# Predictions of a model fitted to DFT for materials that may not exist (not calculations)

With an ML model of the study of a defect (r2SCAN+rVV10, against HSE06's band edges, with one trapped carrier's self-interaction removed), we obtain for a substitutional phosphorus impurity at the tellurium site (P_{Te}) in ordered Mg0.4Zn0.05Cd0.2Hg0.35Te [R3c] (remark: further charges may be stable) a defect formation energy E_f (EF at midgap, most favorable chemical potentials) of 0.90 eV. Calculations on a substitutional potassium impurity at the barium site (K_{Ba}) in Ba3MgSb2O9 [P63/mmc] (in the growth that favours it most) with ML-r2SCAN with HSE06 band edges (remark: further charges may be stable) yield a ΔHf (EF = E_VBM + Eg/2) of -0.10 eV. With ML-r2SCAN with HSE06 band edges, we obtain for a substitutional nitrogen impurity at the tellurium site (N_{Te}) in RuTe2 [Pnnm] (in the growth that favours it most) (remark: further charges may be stable) a ΔHf (EF = E_VBM + Eg/2) of 4.73 eV. Calculations on a sulfur vacancy (V_{S}) in AuCrS2 [R3m] (in the growth that favours it most) with ML-r2SCAN+rVV10 with HSE06 band edges (remark: further charges may be stable) yield a ΔHf (EF = E_VBM + Eg/2) of 1.99 eV. With ML-r2SCAN+rVV10 with HSE06 band edges, we obtain for an antimony vacancy (V_{Sb}) in SrSb2Te4 [R-3m] (in the growth that favours it most) (remark: further charges may be stable) a ΔHf (EF = E_VBM + Eg/2) of 0.06 eV. Calculations on a substitutional cadmium impurity at the indium site (Cd_{In}) in ordered In0.75Ga0.25P [P-43m] with an ML model of the study of a defect (r2SCAN, against HSE06's band edges) (remark: further charges may be stable) yield a defect formation energy E_f (EF at midgap, most favorable chemical potentials) of 0.33 eV. Calculations on a substitutional yttrium impurity at the tin site (Y_{Sn}) in ordered Sn0.875Ge0.125 [I4132] (in the growth that favours it most) with ML-r2SCAN with HSE06 band edges (remark: further charges may be stable) yield a ΔHf (EF = E_VBM + Eg/2) of 2.22 eV. With an ML model of the study of a defect (r2SCAN, against HSE06's band edges), we obtain for interstitial bromine (Br_{i}) in ordered Hg0.75Cd0.25Se [Pmn21] (remark: further charges may be stable) a defect formation energy E_f (EF at midgap, most favorable chemical potentials) of 1.15 eV. With an ML model of the study of a defect (r2SCAN, against HSE06's band edges), we obtain for interstitial cadmium (Cd_{i}) in Sc2O2S [C2/m] (remark: further charges may be stable) a defect formation energy E_f (EF at midgap, most favorable chemical potentials) of 3.09 eV. With ML-r2SCAN with HSE06 band edges, we obtain for Zr on Y's site in YSc3Se6 [P21/m] (in the growth that favours it most) (remark: further charges may be stable) a ΔHf (EF = E_VBM + Eg/2) of -0.06 eV. With ML-r2SCAN+rVV10 with HSE06 band edges, we obtain for O on Cl's site in RbCdCl3 [Pnma] (in the growth that favours it most) (remark: further charges may be stable) a ΔHf (EF = E_VBM + Eg/2) of 1.42 eV. With an ML model of the study of a defect (r2SCAN, against HSE06's band edges, with one trapped carrier's self-interaction removed), we obtain for interstitial hydrogen (H_{i}) in CuSCN [R3m] (remark: further charges may be stable) a defect formation energy E_f (EF at midgap, most favorable chemical potentials) of 0.76 eV. With ML-r2SCAN with HSE06 band edges, we obtain for Sb vacancy in CdSbO2I [P21/m] (in the growth that favours it most) (remark: further charges may be stable) a ΔHf (EF = E_VBM + Eg/2) of 2.88 eV. Calculations on interstitial H in YTaO4 [C2/c] (in the growth that favours it most) with ML-r2SCAN with HSE06 band edges (remark: further charges may be stable) yield a ΔHf (EF = E_VBM + Eg/2) of 0.98 eV. With ML-r2SCAN+rVV10 with HSE06 band edges, we obtain for Te vacancy in Al5Sb3Te3 [Pmm2] (in the growth that favours it most) (remark: further charges may be stable) a ΔHf (EF = E_VBM + Eg/2) of 1.84 eV. With ML-r2SCAN+rVV10 with HSE06 band edges, we obtain for a magnesium vacancy (V_{Mg}) in ordered Mg0.5Zn0.5Se [Pmn21] (in the growth that favours it most) (remark: further charges may be stable) a ΔHf (EF = E_VBM + Eg/2) of 1.36 eV. With ML-r2SCAN+rVV10 with HSE06 band edges, we obtain for an aluminum self-interstitial (Al_{i}) in Cs2AgAlSb2 [Ibam] (in the growth that favours it most) (remark: further charges may be stable) a ΔHf (EF = E_VBM + Eg/2) of 2.57 eV. Calculations on a substitutional beryllium impurity at the boron site (Be_{B}) in Cu2InBSe4 [I-4] (in the growth that favours it most) with ML-r2SCAN with HSE06 band edges (remark: further charges may be stable) yield a ΔHf (EF = E_VBM + Eg/2) of -0.30 eV. Calculations on interstitial Zr in Ra2ZrO4 [C2] (in the growth that favours it most) with ML-r2SCAN with HSE06 band edges (remark: further charges may be stable) yield a ΔHf (EF = E_VBM + Eg/2) of 0.14 eV. Calculations on interstitial magnesium (Mg_{i}) in Ag2HgGeTeS3 [Cm] with an ML model of the study of a defect (r2SCAN+rVV10, against HSE06's band edges) (remark: further charges may be stable) yield a defect formation energy E_f (EF at midgap, most favorable chemical potentials) of 1.55 eV. With ML-r2SCAN with HSE06 band edges, we obtain for an oxygen self-interstitial (O_{i}) in HfSnO4 [I-4m2] (in the growth that favours it most) (remark: further charges may be stable) a ΔHf (EF = E_VBM + Eg/2) of 2.79 eV. With ML-r2SCAN with HSE06 band edges, we obtain for Cl on S's site in Cu2Ga2SeS3 [C2] (in the growth that favours it most) (remark: further charges may be stable) a ΔHf (EF = E_VBM + Eg/2) of 0.97 eV. Calculations on interstitial hydrogen (H_{i}) in ordered CuInTe1.5S0.5 [C2] (in the growth that favours it most) with ML-r2SCAN+rVV10 with HSE06 band edges (remark: further charges may be stable) yield a ΔHf (EF = E_VBM + Eg/2) of 1.71 eV. Calculations on a substitutional magnesium impurity at the lanthanum site (Mg_{La}) in LaCuOS [P4/nmm] (in the growth that favours it most) with ML-r2SCAN with HSE06 band edges (remark: further charges may be stable) yield a ΔHf (EF = E_VBM + Eg/2) of 0.28 eV.